1. orthorhombic Na₂Co₂Si₂O₇ (Pna2₁, no. 33): ML-r2SCAN+U distance to the next valence band of its spin 0.000 eV
2. K3Ho3PuO8 (R-3m): ML-r²SCAN distance to the next valence band of its spin 0.031 eV
3. KCu7CdO2(SeO3)2F9 (C2/m): ML-r²SCAN distance to the next valence band of its spin 0.026 eV
4. Cs2PuTh2CoO12 (P-1): ML-r²SCAN distance to the next valence band of its spin 0.114 eV
5. monoclinic Cs₂MnCuClF₇ (C2/m, no. 12): ML-r2SCAN+U distance to the next valence band of its spin 0.122 eV
6. monoclinic MgMn₂Fe₂(NO₄)₄ (Pm, no. 6): ML-r2SCAN+U distance to the next valence band of its spin 0.131 eV
7. Tl2NaCrCl6 (P4/m): ML-r2SCAN+U+rVV10 distance to the next valence band of its spin 0.016 eV
8. monoclinic Ba₆Mn₇F₂₆ (Cm, no. 8): ML-r2SCAN+U distance to the next valence band of its spin 0.020 eV
9. trigonal Ba₃MnTa₂O₉ (P3̄m1, no. 164): ML-r2SCAN+U distance to the next valence band of its spin 0.014 eV
10. tetragonal GaZrMoO₆ (P4₂nm, no. 102): ML-r2SCAN+U distance to the next valence band of its spin 0.052 eV
11. FeTi(BO3)2 (P2/c): ML-r2SCAN+U distance to the next valence band of its spin 0.015 eV
12. rhombohedral In₂AlVO₆ (R3, no. 146): ML-r2SCAN+U distance to the next valence band of its spin 0.025 eV
13. orthorhombic Ba₂NiTaO₆ (Immm, no. 71): ML-r2SCAN+U distance to the next valence band of its spin 0.111 eV
14. rhombohedral Mg₂FeRuS₆ (R3, no. 146): ML-r2SCAN+U distance to the next valence band of its spin 0.031 eV
15. monoclinic Cs₃FeF₆ (P2₁/c, no. 14): ML-r2SCAN+U distance to the next valence band of its spin 0.000 eV
16. Ca2MgMoO6 (C2/m): ML-r²SCAN distance to the next valence band of its spin 0.051 eV